Machine-learning estimates, not calculations

crystal & theory & remark & separation work [J/m2] \\
\hline
Cmcm NbB(010) on P43212 ZnP2(001) & ML-predicted r2SCAN+rVV10 & this method failed a lab check: work of separation & 2.53 \\
ZnIn$_2$Te$_4$(100) [I-4]/CdSe(110) [F-43m] & ML-predicted r2SCAN+rVV10 & - & 0.24 \\
Cs(111) [Im-3m]/Ti$_2$AlN(0001) [P6$_3$/mmc] & ML-predicted r2SCAN+rVV10 & - & 0.7 \\
Fm-3m TaC(100) on Im-3m Fe(100) & ML-predicted r2SCAN+rVV10 & - & 3.05 \\